Learned estimates of DFT results

[ML-DFT (r2SCAN)] tetragonal Sc5Mg2Mn (I4/mmm, No. 139): resistivity times mean free path along worst axis = 41.8 ×10⁻¹⁶ Ω m²
[ML-DFT (r2SCAN)] tetragonal La3PtZn2 (P4/mmm, No. 123): resistivity times mean free path along worst axis = 20.6 ×10⁻¹⁶ Ω m²
[ML-DFT (r2SCAN)] tetragonal Ti12CoZn3 (P4/mmm, No. 123): resistivity times mean free path along worst axis = 30.1 ×10⁻¹⁶ Ω m²
[ML-DFT (r2SCAN)] trigonal Au2Ga2Bi (P-3m1, No. 164): resistivity times mean free path along worst axis = 13.2 ×10⁻¹⁶ Ω m²
[ML-DFT (r2SCAN)] tetragonal La2MgIr4As3 (P-4m2, No. 115): resistivity times mean free path along worst axis = 30.5 ×10⁻¹⁶ Ω m²
[ML-r2SCAN+rVV10] orthorhombic Ca18Fe31Ag3P7 (Cmm2, No. 35): resistivity times mean free path along worst axis = 146 ×10⁻¹⁶ Ω m²
[ML-DFT (r2SCAN)] orthorhombic Ta2RhPd5 (Pbam, No. 55): resistivity times mean free path along worst axis = 21.5 ×10⁻¹⁶ Ω m²
[ML-DFT (r2SCAN)] monoclinic Ca2CoSi2 (C2/m, No. 12): resistivity times mean free path along worst axis = 67 ×10⁻¹⁶ Ω m²